Q: What does ML-r2SCAN give for Cd₃SiO₅ (P4/nmm)?
A: The electronic dielectric constant is 4.1.

Task: estimate the ML-r2SCAN result for Sr₂Ca(BO₃)₂ (C2/m).
Answer: r2SCAN high-frequency relative permittivity 3.0

Task: estimate the ML-HSE06 result for Rb2CoS2 (Ibam).
Answer: electronic dielectric constant 3.7

Task: estimate the ML-HSE06 result for Ra3MgCrO6 (R-3c).
Answer: electronic dielectric constant 4.3

Q: What does ML-HSE06 give for CaZnTeO5 (C2/m)?
A: The electronic dielectric constant is 3.3.

Q: What does ML-r²SCANh give for YSc7Cu22Te23 (Cm)?
A: The electronic dielectric constant is 10.

Task: estimate the ML-r2SCAN result for ZrMgGa2N4 (P1).
Answer: r2SCAN high-frequency relative permittivity 5.6

Q: What does ML-PBEsol+U give for FeCoP₄O₁₄ (C2/m)?
A: The electronic dielectric constant is 5.3.